Provenance: each value below was estimated by a machine-learned model emulating the named method, and none was calculated or measured. Some random noise has been added.

The ML-DFT (r2SCAN) prediction for the bulk-to-interface transfer energy (dopant energy at the best interface site minus that in the semiconductor) of the Au_i defect in the interfacial region of Ir/SiGe(110) (remark: an idealized interface) is -2.50 eV.
The value we adopt for the ML-DFT (r2SCAN) interfacial segregation energy of an interstitial palladium atom at the boundary between Si(110) and a film of Ir (remark: an idealized interface) is -1.5 eV.
Property: segregation energy (best interface site versus semiconductor bulk, negative values favour pile-up); system: one aluminum atom in an interstitial position located at the Ge(110)/Tl (hcp) boundary (remark: an idealized interface); ML-DFT (r2SCAN) value: about -2.2 eV.
Within ML-DFT (r2SCAN), the interfacial segregation energy (energy at the preferred interface site, taking the semiconductor interior as zero) for an interstitial nitrogen atom at the boundary between Ge(110) and a film of ZrSi$_{2}$ (remark: an idealized interface) comes to -2.9 eV.
The table lists the ML-DFT (r2SCAN) best-site segregation energy for sulfur at a site normally held by Si at the interface of Si(100) with an overlayer of PdSn$_{3}$ (remark: an idealized interface) as -2.54 eV.
Estimated segregation energy (minimum dopant energy over interface sites minus its energy within the semiconductor) for the Au_i defect at the interface that SiGe(100) forms with Pt$_{3}$Si (remark: an idealized interface) (ML-DFT (r2SCAN)): about -2.2 eV.
